Crystal	Functional	Remark	Work of interfacial separation [J m⁻²]
Lu2O3(110) [Ia-3] covered by CoGa(110) [Pm-3m]	ML-r2SCAN+rVV10	this method failed a lab check	1.15
PbTi3O7(001) [P21/m] covered by W(100) [Im-3m]	ML-r2SCAN+rVV10	this method failed a lab check	2.68
P63/mmc Zn(0001) on Pn-3m SiC2N4(100), fit 2	ML-r2SCAN+rVV10	this method failed a lab check	0.77
CeO2(111) [Fm-3m] covered by CaAl4O7(110) [C2/c]	ML-r2SCAN+rVV10	this method failed a lab check	1.83